However they are worded, all statements below give machine-learned estimates of the named method's results, not calculations or measurements. Some random noise has been added.

For reference, the ML-predicted HSE06 neutral-state binding energy for the first-neighbour pair formed by substitutional P on the O site and the Ge_Al substitutional defect in LaAlO3 is 3.77 eV.
Going by ML-predicted HSE06, the pairwise binding energy for the 1NN complex of substitutional Ba on the Ge site with substitutional Mg in germanium (remark: all defects neutral) should be 2.15 eV.
The ML-predicted HSE06 data give the association energy (energy released on pairing, with all species neutral) for the nearest-neighbour configuration of one Zr atom in place of a host Mo atom and the Li_i defect in bulk 2H-MoS2 as 1.4 eV.
Next is a substitutional Si atom directly beside substitutional Pt on the Ge site in Ge (Fd-3m), where ML-predicted HSE06 puts the neutral-pair binding energy (positive when the pair is more stable than its separate neutral parts) at about 0.5 eV.
This section concerns a substitutional B atom at the interface that Si(110) forms with Be5Au (remark: an idealized interface), whose segregation energy (best interface site versus semiconductor bulk, negative values favour pile-up) in ML-predicted r2SCAN is -0.9 eV.
Modelling orthorhombic Si2N2O with the Nb_i defect sitting right next to Zn occupying one N site with ML-predicted HSE06, one finds that the binding energy (drop in energy from two distant neutral defects to one neutral pair) is about 3.50 eV.
Q: What is the ML-predicted HSE06 neutral-state binding energy for B occupying one W site in the first coordination shell of the Br_S substitutional defect in bulk 2H-WS2? A: 1.7 eV.
Question: For Mo(110) on TaN-ended ε-Fe2N-type Ta2N(10-11) with 12.7 Cl atoms per square nanometre between them (remark: this method has passed no lab check, and failed one on pairs that react), what is the relaxed separation work (lower of the values for leaving the impurity on the film or on the substrate) in ML-predicted r2SCAN+rVV10? Answer: 2.5 J/m².
The segregation energy (final minus initial energy as the dopant leaves the semiconductor interior for the best interface site) obtained with ML-predicted r2SCAN for a substitutional B atom at the plane of contact between CoSi2 and Si(111) (remark: an idealized interface) is about 0.2 eV.
If ML-predicted r2SCAN is used for the Au_i defect in the interfacial region of amorphous Ti0.8Si0.2O2/SiGe(001) (remark: an idealized interface; a learned potential made the glass), the resulting best-site segregation energy is -0.7 eV.
For a system consisting of rock salt-type ZrN(001) coated with Sn(100), with N at a coverage of 2/3 ML at the boundary (remark: this method has passed no lab check, and failed one on pairs that react), the ML-predicted r2SCAN+rVV10 relaxed interfacial work of separation is 2.1 J/m².
The ML-predicted r2SCAN number for the interface segregation energy of the Mo_i defect at the interface between amorphous SiO1.22N0.52 and Si(001) (remark: an idealized interface; a learned potential made the glass) is 0.1 eV.
The value we adopt for the ML-predicted HSE06 binding energy (separated minus paired, all defects neutral) of an adsorbed Co atom paired with F occupying one S site at nearest-neighbour distance in monolayer WS2 is 1.2 eV.
Using ML-predicted r2SCAN, we find that the solute segregation energy (energy with the dopant at its preferred interface site less that with it in the semiconductor) for the amorphous Sc0.9Hf0.1O1.55/Si(001) heterointerface hosting Se on a host lattice site (remark: an idealized interface; a learned potential made the glass) is -1.17 eV.
System: Ag(001) deposited over 6.5 atoms/nm² of S on rock salt-type VC(001) (remark: this method has passed no lab check, and failed one on pairs that react); functional: ML-predicted r2SCAN+rVV10; work of adhesion (energy per area to part the interface into relaxed surfaces, leaving the impurity where the energy is lower): about 0.8 J/m².
Our ML-predicted HSE06 estimate of the neutral-pair binding energy for substitutional vanadium on the In site adjacent to the Bi-on-P substitution in zinc-blende InP is 0.7 eV.
Modelling an interface between Ca2N and Si(111) containing an interstitial F atom (remark: an idealized interface) with ML-predicted r2SCAN, one finds that the energy of segregation (dopant at the optimal interface site minus dopant in the semiconductor) is -4.4 eV.
